HoTl(110) (Pm-3m) on a RbNdS2(0001) (R-3m) substrate / ML-r2SCAN+rVV10 with HSE06 band edges (remark: this method failed a lab check; 4f levels left out) / Schottky barrier to the conduction band 2.70 eV
W(111) (Im-3m) on a Pr2O2Se(0001) (P-3m1) substrate / ML-r2SCAN+rVV10 with HSE06 band edges (remark: this method failed a lab check; 4f levels left out) / Schottky barrier to the conduction band 0.95 eV
I4/mmm MoSi2(001) on Pbam PbZrO3(100) / ML-r2SCAN+rVV10 with HSE06 band edges (remark: this method failed a lab check) / Schottky barrier to the conduction band 1.93 eV
Tc(10-11) (P6_3/mmc) on a Mg2Ge(110) (Fm-3m) substrate / ML-r2SCAN+rVV10 with HSE06 band edges (remark: this method failed a lab check) / Schottky barrier to the conduction band 0.03 eV
Fd-3m ZrMo2(110) on P-3m1 CaZn2As2(0001) / ML-r2SCAN+rVV10 with HSE06 band edges (remark: this method failed a lab check) / Schottky barrier to the conduction band 0.68 eV
R-3m Bi4Se3(0001) on 4H SiC(10-10) / ML-r2SCAN+rVV10 with HSE06 band edges (remark: this method failed a lab check) / Schottky barrier to the conduction band 1.63 eV
Nb(100) (Im-3m) on a ZnGeO3(0001) (R-3) substrate / ML-r2SCAN+rVV10 with HSE06 band edges (remark: this method failed a lab check) / Schottky barrier to the conduction band 0.23 eV
TiRu(100) (Pm-3m) on a Bi2MoO6(100) (Pca2_1) substrate / ML-r2SCAN+rVV10 with HSE06 band edges (remark: this method failed a lab check) / Schottky barrier to the conduction band 0.18 eV
Pt3Si(10-1) (C2/m) on a BaMg2P2(0001) (P-3m1) substrate / ML-r2SCAN+rVV10 with HSE06 band edges (remark: this method failed a lab check) / Schottky barrier to the conduction band 0.58 eV
Pbam Ti9Se2(010) on F-43m ZnS(110) / ML-r2SCAN+rVV10 with HSE06 band edges (remark: this method failed a lab check) / Schottky barrier to the conduction band 0.99 eV
Cd(10-10) (P6_3/mmc) on an AlGaN2(010) (Pmc2_1) [wurtzite (10-10)] substrate / ML-r2SCAN+rVV10 with HSE06 band edges (remark: this method failed a lab check) / Schottky barrier to the conduction band 2.05 eV
Fm-3m Ca(100) on P3121 Te(10-10) / ML-r2SCAN+rVV10 with HSE06 band edges (remark: this method failed a lab check) / Schottky barrier to the conduction band 0.19 eV
NbRh3(111) (Pm-3m) on a SiO2(100) (I-42d) substrate / ML-r2SCAN+rVV10 with HSE06 band edges (remark: this method failed a lab check) / Schottky barrier to the conduction band 3.43 eV
TiN(100) (Fm-3m) on a Sr2NI(10-14) (R-3m) substrate / ML-r2SCAN+rVV10 with HSE06 band edges (remark: this method failed a lab check) / Schottky barrier to the conduction band 0.60 eV
Ag2F(10-10) (P-3m1) on a Ba3As2O8(01-12) (R-3m) substrate / ML-r2SCAN+rVV10 with HSE06 band edges (remark: this method failed a lab check) / Schottky barrier to the conduction band 3.25 eV
Mo3Te4(11-20) (R-3) on a LaSF(001) (P4/nmm) substrate / ML-r2SCAN+rVV10 with HSE06 band edges (remark: this method failed a lab check) / Schottky barrier to the conduction band 0.36 eV
RuAl(100) (Pm-3m) on an InS(100) (Pnnm) substrate / ML-r2SCAN+rVV10 with HSE06 band edges (remark: this method failed a lab check) / Schottky barrier to the conduction band 0.29 eV
I-42m V3S(100) on R-3m Sr3P2O8(01-12), fit 2 / ML-r2SCAN+rVV10 with HSE06 band edges (remark: this method failed a lab check) / Schottky barrier to the conduction band 2.54 eV
CuSe2(010) (Pnnm) on a ZnSb2O6(101) (P4_2/mnm) substrate / ML-r2SCAN+rVV10 with HSE06 band edges (remark: this method failed a lab check) / Schottky barrier to the conduction band 0.03 eV
Fd-3m NdPt2(100) on P4mm PbCdO3(100), fit 2 / ML-r2SCAN+rVV10 with HSE06 band edges (remark: this method failed a lab check; 4f levels left out) / Schottky barrier to the conduction band -0.87 eV
NbIr(101) (P4/mmm) on a PbCl2(100) (Pnma) substrate, lattice match 3 / ML-r2SCAN+rVV10 with HSE06 band edges (remark: this method failed a lab check) / Schottky barrier to the conduction band 1.43 eV
Fd-3m LaNi2(110) on P63/mmc K3Bi(0001) / ML-r2SCAN+rVV10 with HSE06 band edges (remark: this method failed a lab check) / Schottky barrier to the conduction band -0.53 eV
Im-3m Ta(110) on P4/nmm WO3(001) / ML-r2SCAN+rVV10 with HSE06 band edges (remark: this method failed a lab check) / Schottky barrier to the conduction band -1.00 eV
Mo2GaC(10-12) (P6_3/mmc) on a Sr3As4(110) (Fdd2) substrate / ML-r2SCAN+rVV10 with HSE06 band edges (remark: this method failed a lab check) / Schottky barrier to the conduction band 0.42 eV
NbB(010) (Cmcm) on a HgF2(111) (Fm-3m) substrate / ML-r2SCAN+rVV10 with HSE06 band edges (remark: this method failed a lab check) / Schottky barrier to the conduction band -0.30 eV
I4/mcm Cr5B3(001) on F-43m GaP(110) / ML-r2SCAN+rVV10 with HSE06 band edges (remark: this method failed a lab check) / Schottky barrier to the conduction band 1.18 eV
MoP2(111) (Cmc2_1) on a CuPN2(101) (I-42d) substrate, lattice match 2 / ML-r2SCAN+rVV10 with HSE06 band edges (remark: this method failed a lab check) / Schottky barrier to the conduction band 1.98 eV
Pbam Ti9Se2(010) on F-43m AlSb(100) / ML-r2SCAN+rVV10 with HSE06 band edges (remark: this method failed a lab check) / Schottky barrier to the conduction band 0.90 eV
TiC(100) (Fm-3m) on a Bi4Si3O12(110) (I-43d) substrate / ML-r2SCAN+rVV10 with HSE06 band edges (remark: this method failed a lab check) / Schottky barrier to the conduction band 2.32 eV
P63/mmc RhTe(10-10) on P63/m Si3N4(10-10) / ML-r2SCAN+rVV10 with HSE06 band edges (remark: this method failed a lab check) / Schottky barrier to the conduction band 4.19 eV
NbPd3(001) (I4/mmm) on an In2O3(110) (Ia-3) substrate / ML-r2SCAN+rVV10 with HSE06 band edges (remark: this method failed a lab check) / Schottky barrier to the conduction band -0.43 eV
Cu(110) (Fm-3m) on a CaCrO4(100) (I4_1/amd) substrate / ML-r2SCAN+rVV10 with HSE06 band edges (remark: this method failed a lab check) / Schottky barrier to the conduction band 0.25 eV